None of the values below was calculated or measured; each is a machine-learned estimate of what the named method would yield. Some random noise has been added.

Using surrogate r²SCAN+rVV10, we find that the work of separation after relaxation for Al<sub>3</sub>Sc(111) on YOF(0001) with Si at a coverage of 0.83 ML between them (remark: this method failed a lab check: a work of adhesion's change between two substrates) is about 0.20 J/m2.
We report the surrogate r2SCAN interface segregation energy for the amorphous Lu<sub>0.8</sub>Ti<sub>0.2</sub>O<sub>1.6</sub>/Si(001) interface with interstitial Mn (remark: an idealized interface; a learned potential made the glass) as about 0.46 eV.
Modelling the Fe_Si-F_Ge associate in zinc-blende Si0.5Ge0.5 (an ordered alloy) with surrogate HSE06, one finds that the pair binding energy for neutral pair from neutral constituents (positive = bound) is 2.28 eV.
The value we adopt for the surrogate HSE06 binding energy (positive if they attract) (between neutral defects) of the Zr_Si–Al_Si complex in diamond cubic Si is 0.6 eV.
Question: For the H-vacancy pair (H_i–Va_O) in cubic Sc2O3 (Ia-3), what is the pair binding energy (neutral pair from neutral constituents, positive = bound) in surrogate HSE06? Answer: 2.86 eV.
What does surrogate HSE06 give for the E_b (neutral pair from neutral constituents, energy cost of separating the pair) of V_Al–Cu_i in rhombohedral lanthanum aluminum oxide? 7.8 eV.
We consider a complex of As replacing O and the Cu interstitial in fluorite cerium dioxide, for which the surrogate HSE06 binding energy (positive if they attract) (between neutral defects) is 2.1 eV.
Entry for Co on Si's site next to interstitial Pd in diamond cubic Si (Fd-3m): surrogate HSE06 complex binding energy (neutral defects, positive if bound) = about 1.72 eV.
Question: For an interstitial B atom at the boundary between Ge(111) and a film of Zr<sub>3</sub>Si<sub>2</sub> (remark: an idealized interface), what is the minimum segregation energy (interface minus semiconductor interior, at the most favourable site) in surrogate r2SCAN? Answer: -3.4 eV.
The surrogate HSE06 functional places the binding energy (positive if they attract) (between neutral defects) for the complex formed by a vanadium substitutional on Al and a Ge substitutional on La in rhombohedral perovskite LaAlO$_3$ at 1.2 eV.
At the surrogate HSE06 level, the attachment energy (one extra neutral interstitial joining a neutral cluster, positive if bound) for the Ru_i defect added to the BiV complex in Si is about 2.7 eV.
